CsLiTlF$_{5}$ (space group C2/c, monoclinic) by ML-r²SCAN shifted to the HSE06 gap => direct absorption onset at α = 1 μm⁻¹ 5.47 eV
gallium antimonate (space group I4$_{1}$md, tetragonal), T = 300 K by ML-r²SCAN => LTC along the c-axis 29.5 W/m-K
ZnIn$_{3}$Sb$_{4}$ (space group C2/m, monoclinic) by ML-r²SCAN+rVV10 => Young's modulus of elasticity 46.2 GPa
TlMn$_{2}$Te$_{4}$ (space group P2/m, monoclinic) by ML-r²SCAN => ferromagnetic stabilization energy relative to the lowest competing magnetic order 17 meV per magnetic atom
Ti$_{4}$Fe$_{2}$Sn$_{5}$ (space group P2/m, monoclinic) by ML-r²SCAN => θ$_{CW}$ 521 K
Sr$_{4}$La$_{4}$MgNbCo$_{4}$ (space group I$\bar{4}$2d, tetragonal) by ML-r²SCAN => absorption cross section per unit volume of a small sphere in water from 400 to 700 nm 19.3 μm²/μm³
niobium oxide phosphate (space group Cc, monoclinic) by ML-r²SCAN => estimated min. direct gap 3.59 eV
Sr$_{2}$V$_{5}$S$_{9}$ (space group P4/mmm, tetragonal) by ML-r²SCAN => Fermi-level spin polarization magnitude 0.4 %